Estimated by a model fitted to DFT

Task: estimate the surrogate r2SCAN+rVV10 result for trigonal MgBr₂ (0001) on an α-Bi₂Ti₄O₁₁ (201) substrate.
Answer: work per unit area to separate the interface into two free surfaces 0.2 J m-2

Task: estimate the surrogate r2SCAN+rVV10 result for orthorhombic Ru₂Si (010) on a tetragonal Ti₃Ge (110) substrate.
Answer: work per unit area to separate the interface into two free surfaces 4.1 J m-2

Q: What does surrogate r2SCAN+rVV10 give for tetragonal MoSi₂ (001) on a cubic CaO (100) substrate (remark: this method failed a lab check: work of separation)?
A: The work per unit area to separate the interface into two free surfaces is 0.9 J m-2.

Q: What does surrogate r2SCAN+rVV10 give for CsCl-type HoRh (110) on a scheelite-type CaWO₄ (101) substrate (remark: this method failed a lab check: work of separation)?
A: The work per unit area to separate the interface into two free surfaces is 1.3 J m-2.

Task: estimate the surrogate r2SCAN+rVV10 result for body-centered cubic W (111) on a cubic ScPt (110) substrate.
Answer: work per unit area to separate the interface into two free surfaces 3.6 J m-2

Task: estimate the surrogate r2SCAN+rVV10 result for trigonal Ti₆O (0001) on a cubic CeO₂ (111) substrate (remark: this method failed a lab check: work of separation).
Answer: work per unit area to separate the interface into two free surfaces 3.9 J m-2

Task: estimate the surrogate r2SCAN+rVV10 result for Pd (111) in contact with Ni₂Si (210) (remark: this method has passed no lab check, and failed one on pairs that react).
Answer: reversible work per unit area to separate the interface into two free surfaces 4 J m-2

Task: estimate the surrogate r2SCAN+rVV10 result for cubic FeRh (100) on a tetragonal CdSnAs₂ (100) substrate (remark: this method failed a lab check: work of separation).
Answer: work per unit area to separate the interface into two free surfaces 2 J m-2

Task: estimate the surrogate r2SCAN+rVV10 result for body-centered cubic Ta (110) on a tetragonal Pb₂ZrTiO₆ (100) [perovskite (110)] substrate (remark: this method failed a lab check: work of separation).
Answer: work per unit area to separate the interface into two free surfaces 2.9 J m-2

Task: estimate the surrogate r2SCAN+rVV10 result for cubic Y₂Ti₂O₇ (100) on a tetragonal BaS₃ (001) substrate.
Answer: work per unit area to separate the interface into two free surfaces 0.9 J m-2

Task: estimate the surrogate r2SCAN+rVV10 result for Zn (0001) in contact with KCl (001) (remark: this method failed a lab check: a work of adhesion's change between two substrates).
Answer: reversible work per unit area to separate the interface into two free surfaces 0.3 J m-2

Task: estimate the surrogate r2SCAN+rVV10 result for hexagonal WC (101̄0) on a tetragonal Ca₄As₂O (103) substrate (remark: this method failed a lab check: work of separation).
Answer: work per unit area to separate the interface into two free surfaces 2.1 J m-2

Task: estimate the surrogate r2SCAN+rVV10 result for tetragonal Co₂B (211) on a cubic TaIr₃ (110) substrate.
Answer: work per unit area to separate the interface into two free surfaces 4.8 J m-2

Q: What does surrogate r2SCAN+rVV10 give for Ti(0001) on CaZrO3(001) (orthorhombic perovskite structure) (remark: this method failed a lab check: a work of adhesion's change between two substrates)?
A: The reversible work per unit area to separate the interface into two free surfaces is 2.5 J m-2.

Q: What does surrogate r2SCAN+rVV10 give for hexagonal NiAs (101̄0) on a rhombohedral SrSn₂As₂ (0001) substrate?
A: The work per unit area to separate the interface into two free surfaces is 0.7 J m-2.

Q: What does surrogate r2SCAN+rVV10 give for face-centered cubic Pb (111) on a rhombohedral KHoS₂ (0001) substrate (remark: this method failed a lab check: work of separation)?
A: The work per unit area to separate the interface into two free surfaces is 0.2 J m-2.

Q: What does surrogate r2SCAN+rVV10 give for Fd-3m Bi2Ru2O7(100) on Fm-3m LaSb(100)?
A: The work per unit area to separate the interface into two free surfaces is 1.7 J m-2.

Q: What does surrogate r2SCAN+rVV10 give for face-centered cubic Al (111) on a FeB-type TiB (101) substrate?
A: The work per unit area to separate the interface into two free surfaces is 3.6 J m-2.

Task: estimate the surrogate r2SCAN+rVV10 result for face-centered cubic Ac (111) on a tetragonal ScVO₄ (101) substrate (remark: this method failed a lab check: work of separation).
Answer: work per unit area to separate the interface into two free surfaces 1.9 J m-2

Q: What does surrogate r2SCAN+rVV10 give for Pu2C3-type Y₂C₃ (110) on a cubic InAs (110) substrate (remark: this method failed a lab check: work of separation)?
A: The work per unit area to separate the interface into two free surfaces is 1.6 J m-2.

Task: estimate the surrogate r2SCAN+rVV10 result for tetragonal TaO₂ (100) on a MgCu2-type ScNi₂ (100) substrate.
Answer: work per unit area to separate the interface into two free surfaces 2.7 J m-2

Task: estimate the surrogate r2SCAN+rVV10 result for R-3m PdCoO2(01-12) on P63/mmc Ta3AlC2(0001).
Answer: work per unit area to separate the interface into two free surfaces 3.9 J m-2

Task: estimate the surrogate r2SCAN+rVV10 result for orthorhombic PdF₄ (010) on a tetragonal ZnCN₂ (100) substrate.
Answer: work per unit area to separate the interface into two free surfaces 1.1 J m-2

Q: What does surrogate r2SCAN+rVV10 give for orthorhombic Ni₃B (001) on an orthorhombic Pd₇Se₄ (110) substrate?
A: The work per unit area to separate the interface into two free surfaces is 3.4 J m-2.